Machine-learning estimates, not calculations

Calculations on one P atom in place of a host O atom as a nearest neighbour of a single Ag atom replacing Zn in wurtzite ZnO (space group P63mc) with ML-predicted HSE06 yield a binding energy associated with Ag_Zn(-1) + P_O(-1) → Ag_Zn–P_O(-2) of -0.39 eV. With ML-predicted r2SCAN, we obtain for C migration by the vacancy mechanism in ZnSe (space group F-43m) (zinc-blende, on Se's site, paired with a vacancy of Se, charge 0) a kinetic barrier to long-range diffusion of 1.95 eV. With ML-predicted HSE06, we obtain for Y on W's site next to Zr on W's site in 2H-WS2 a binding energy with the Fermi level at the conduction band's bottom of -1.64 eV. Calculations on Y on interstitial sites in charge state +3 in θ-Al2O3 with ML-predicted r2SCAN yield a hopping barrier for long-range diffusion of 1.41 eV.